Surrogate-model predictions

| Compound | Method | Remark | W$_{sep}$ [J/m2] |
|---|---|---|---|
| R-3m RbDyO2(10-11) on C2/c ZnSiO3(110) | ML-r²SCAN+rVV10 | - | 1.13 |
| P21/c MoO2(010) on P63/mmc Hf(10-11) | ML-r²SCAN+rVV10 | - | 3.92 |
| TiO(20-1) [C2/m] on a Ca$_2$AsI(10-14) [R-3m] substrate | ML-r²SCAN+rVV10 | this method failed a lab check: work of separation | 0.83 |
| Pb(111) [Fm-3m] on a KSmS$_2$(10-14) [R-3m] substrate | ML-r²SCAN+rVV10 | this method failed a lab check: work of separation | 0.47 |
| SrAg$_5$(10-10) [P6/mmm] on a CuInSe$_2$(101) [I-42d] substrate | ML-r²SCAN+rVV10 | this method failed a lab check: work of separation | 1.58 |
| Mg$_2$NF(001) [I4$_1$/amd] on a RbTmS$_2$(0001) [R-3m] substrate | ML-r²SCAN+rVV10 | - | 0.26 |
| Ni$_3$Si(111) [Pm-3m] on a MoP(10-11) [P-6m2] substrate | ML-r²SCAN+rVV10 | - | 4.04 |
| NiB(010) [Cmcm] on a ScGe(001) [Cmcm] substrate | ML-r²SCAN+rVV10 | - | 2.38 |
| NiTe$_2$(0001) [P-3m1] on a V$_3$Si(100) [Pm-3n] substrate | ML-r²SCAN+rVV10 | - | 2.53 |
| Ni(110) [Fm-3m] on a Bi$_2$Ir$_2$O$_7$(111) [Fd-3m] substrate | ML-r²SCAN+rVV10 | - | 2.49 |
| CsS(011) [Immm] on an InF$_3$(01-12) [R-3c] substrate | ML-r²SCAN+rVV10 | - | 0.57 |
| Pt$_2$B(10-10) [P6$_3$/mmc] on a CuGaS$_2$(101) [I-42d] substrate | ML-r²SCAN+rVV10 | this method failed a lab check: work of separation | 1.28 |
| Ir$_2$Si(001) [Pnma] on a Ba$_4$Sb$_2$O(101) [I4/mmm] substrate | ML-r²SCAN+rVV10 | this method failed a lab check: work of separation | 1.6 |
| RuB$_2$(001) [Pmmn] on a GaF$_3$(10-14) [R-3c] substrate | ML-r²SCAN+rVV10 | this method failed a lab check: work of separation | 1.15 |
| TiW(100) [Fd-3m] [bcc (100)] on a LaSe(100) [Fm-3m] substrate | ML-r²SCAN+rVV10 | - | 1.78 |
| Pm-3m HfRu(110) on R-3m NaRhO2(10-14) | ML-r²SCAN+rVV10 | this method failed a lab check: work of separation | 3.09 |